Surrogate-model predictions

Al(001) on ZrO2(110) (polar orthorhombic hafnia structure) was studied in ML-estimated r²SCAN+rVV10 (remark: this method failed a lab check: a work of adhesion's change between two substrates), where its work of separation equals 1.55 J/m². Be(0001) in contact with KCl(001) (rock salt structure) was studied in ML-estimated r²SCAN+rVV10 (remark: this method failed a lab check: a work of adhesion's change between two substrates), where its work of separation equals 0.31 J/m². Within ML-estimated r²SCAN+rVV10, Pnma BaH2(001) on Amm2 La4O4Se3(100) is found to have a work of separation of 0.72 J/m². Within ML-estimated r²SCAN+rVV10, cubic Au(111) on cubic ZnSe(110) (remark: this method failed a lab check: work of separation) is found to have a work of separation of 0.72 J/m². Immm Ti3B4(001) on R3m CsGeI3(11-20) was studied in ML-estimated r²SCAN+rVV10 (remark: this method failed a lab check: work of separation), where its work of separation equals 1.53 J/m². Within ML-estimated r²SCAN+rVV10, Pm-3m TiRu(110) on I-4 Ti3Ge(110) is found to have a work of separation of 3.76 J/m². tetragonal Y2BiO2(103) on tetragonal Nb3Si(100) was studied in ML-estimated r²SCAN+rVV10, where its work of separation equals 1.94 J/m². cubic Pd(111) on cubic RuGe(100) was studied in ML-estimated r²SCAN+rVV10 (remark: this method failed a lab check: work of separation), where its work of separation equals 3.45 J/m².